The numbers that follow are not calculations or measurements: all are machine-learned estimates of what the specified method would give. Some random noise has been added.

Entry for the ScZn (relaxed from COD 1527719)/Si(001) heterointerface hosting the nitrogen-on-Si substitution (remark: an idealized interface): estimated r²SCAN bulk-to-interface transfer energy (dopant energy at the best interface site minus that in the semiconductor) = about -4.11 eV.
When interstitial niobium at the interface of MoN on Si(001) (remark: an idealized interface) is treated with estimated r²SCAN, the segregation energy per dopant atom is -1.95 eV.
For RhO2 on SiGe(001) with an extra nickel atom between lattice sites at the interface (remark: an idealized interface), the interfacial dopant segregation energy expected from estimated r²SCAN is -1.86 eV.
If estimated r²SCAN is used for the antimony-on-Si substitution where HfOs meets Si(110) (remark: an idealized interface), the resulting dopant segregation energy (positive if the dopant prefers the semiconductor interior to every interface site) is 0.02 eV.
Turning to Ru(0001) on C-ended W2C(110) with titanium at 1/2 monolayer coverage where the two meet (remark: this method has passed no lab check, and failed one on pairs that react), the estimated r2SCAN+rVV10 relaxed interfacial work of separation amounts to about 4.5 J m-2.
The association energy (positive if bound) for neutral pair from neutral constituents for a complex of a Br substitutional on O and an Al interstitial defect in quartz-type GeO$_2$, according to estimated HSE, is 0.0 eV.
Using estimated HSE, we find that the pairing energy (neutral pair from neutral constituents, positive = bound) for Li on Si's site next to interstitial Ta in diamond cubic Si (Fd-3m) is 2.5 eV.
With estimated r²SCAN, the segregation energy (energy change on moving the dopant from inside the semiconductor to its most stable interface site) for a substitutional indium atom at the boundary between Ge(001) and a film of LaSi2 (remark: an idealized interface) is -1.2 eV.
What does estimated HSE give for the trap binding energy (last interstitial only, all species neutral, positive if trapped) of the W_i defect bound to a complex of one vacancy and one Zn on adjoining lattice sites in diamond cubic Si? 2.7 eV.
Next is the dopant-decorated vacancy Bi2BV in diamond cubic Si, where estimated HSE puts the cluster binding energy (isolated neutral vacancy and dopants minus the neutral cluster) at 4.4 eV.
If you need the segregation energy (energy change on moving the dopant from inside the semiconductor to its most stable interface site) for the TaS2/Si(001) heterointerface hosting nitrogen at an interstitial site (remark: an idealized interface), estimated r²SCAN gives -0.3 eV.
With exchange and correlation described by estimated HSE, the complex binding energy for neutral defects (positive if bound) for the Sc_Si-N_i complex in zinc-blende Si0.5Ge0.5 (F-43m, No. 216, ordered arrangement of the alloy atoms) is 1.9 eV.
The estimated HSE value of the interstitial trapping energy (energy before capture minus energy after, neutral charge states throughout) for the defect in Si (silicon) made by adding one niobium atom in an interstitial position to the dopant-decorated vacancy Zn3V is 2.33 eV.
Entry for interstitial aluminum added to a monovacancy with two Se substituted in its first shell in diamond-cubic germanium: estimated HSE incremental binding energy (separate cluster and interstitial minus the combined complex, all neutral) = 3.57 eV.
Applied to Ni on In's site next to interstitial Fe in zinc-blende InP (F-43m), estimated HSE gives the Eb for neutral defects (isolated defects minus complex) as 0.87 eV.
According to estimated HSE, the pairing energy (neutral pair from neutral constituents, positive if bound) for S on Ge's site next to Y on Si's site in zinc-blende SiGe (F-43m, an ordered alloy) equals 3.0 eV.
Method: estimated r²SCAN; property: relaxed adhesion energy (work per area to split the interface, minimized over which surface keeps the impurity); structure: Mo(110) on TaN-ended Ta2N(11-21) with 1.2e15 atoms/cm² of titanium between them (remark: not checked against measurements); value: 4.6 J m-2.
Result for a single ruthenium interstitial attached to the Al3V cluster in diamond-cubic Ge (Fd$\bar{3}$m), estimated HSE level, capture energy (drop in energy on adding one neutral interstitial to the neutral cluster): 2.68 eV.
